Output of a DFT surrogate for real and hypothetical materials (not simulated directly).

monoclinic Cu2SiSe3(010) covered by monoclinic MoO2(10-1)
functional: ML-r2SCAN+rVV10
remark: this method failed a lab check
interfacial work of separation: 0.95 J/m²